Learned estimates of DFT results for known or invented materials (not first-principles results).

When NiPtGa2 [Fm-3m] is calculated with ML-r2SCAN, from the Fermi surface, the mean plasma frequency is 7.17 eV.
We ran ML-r2SCAN on Co2NiSi6 [Immm] and found that its plasma frequency is 5.72 eV.
We ran ML-r2SCAN on Cu3HfSe4 [P-43m] and found that its plasma frequency is 2.14 eV.
When La2Fe5Si4 [P-3m1] is calculated with ML-r2SCAN, the plasma frequency is 2.09 eV.
When Ca4TcAl3 [Pmm2] is calculated with ML-r2SCAN, the plasma frequency is 2.81 eV.
We ran ML-r2SCAN on YZnNiO [P6/mmm] and found that its plasma frequency is 4.26 eV.
We ran ML-r2SCAN+rVV10 on PbNbTe6 [C2/m] and found that its plasma frequency is 2.33 eV.
We ran ML-r2SCAN on TiZn13 [C2/m] and found that its plasma frequency is 4.17 eV.
We ran ML-r2SCAN+rVV10 on Mg6GaBi3 [Pbam] and found that its plasma frequency is 2.67 eV.
When Sr2IrGa7 [P-4m2] is calculated with ML-r2SCAN, the plasma frequency is 4.55 eV.
We ran ML-r2SCAN on Ti6TaPd9 [P-3m1] and found that its plasma frequency is 2.57 eV.
We ran ML-r2SCAN on Sr2PdIn8 [P4/mmm] and found that its plasma frequency is 5.07 eV.
We ran ML-r2SCAN on Sr2MgZn2 [Immm] and found that its plasma frequency is 4.33 eV.
We ran ML-r2SCAN on Pd5Cu2Bi [I4/mmm] and found that its plasma frequency is 3.95 eV.
We ran ML-r2SCAN on Al2Ga3 [Fdd2] and found that its plasma frequency is 8.05 eV.
We ran ML-r2SCAN+rVV10 on Ba3Y6In10P4Au2 [P31m] and found that its plasma frequency is 2.04 eV.
When La3SbAs2 [Immm] is calculated with ML-r2SCAN+rVV10, the plasma frequency is 0.78 eV.
We ran ML-r2SCAN on Ca2Zr [I4/mcm] and found that its plasma frequency is 2.26 eV.
We ran ML-r2SCAN on La2Ru2Mg15 [R-3m] and found that its plasma frequency is 2.53 eV.
We ran ML-r2SCAN on La2Ni2Ga [C2/c] and found that its plasma frequency is 2.62 eV.
When La4Ga6Ir3Rh3 [Immm] is calculated with ML-r2SCAN, the plasma frequency is 2.84 eV.
When Ba5Zn3Ga7Ir3Pt2 [C2/c] is calculated with ML-r2SCAN, the plasma frequency is 2.37 eV.
We ran ML-r2SCAN on Sc3Ge [P42/n] and found that its plasma frequency is 1.19 eV.
When Mg6Nb3Ga3Co2Ir2 [Cmcm] is calculated with ML-r2SCAN, the plasma frequency is 2.24 eV.
When BaRuIrGe2 [I-4m2] is calculated with ML-r2SCAN, the plasma frequency is 3.46 eV.
When Zn2Ni3 [P2/m] is calculated with ML-r2SCAN, the plasma frequency is 4.87 eV.
We ran ML-r2SCAN on Tm2ScGaSiGe2 [Imm2] and found that its plasma frequency is 2.91 eV.
We ran ML-r2SCAN on Ca3CuIn3 [C2/m] and found that its plasma frequency is 3.47 eV.
We ran ML-r2SCAN on La2TiPd3As4 [P-4m2] and found that its plasma frequency is 2.87 eV.
When Co2Pt6Sc [C2/m] is calculated with ML-r2SCAN, the plasma frequency is 3.81 eV.
When Co5NiPt3Rh [Pm] is calculated with ML-r2SCAN, the plasma frequency is 5.16 eV.
We ran ML-r2SCAN on La12Y3In4Sn3Au3 [R3m] and found that its plasma frequency is 1.22 eV.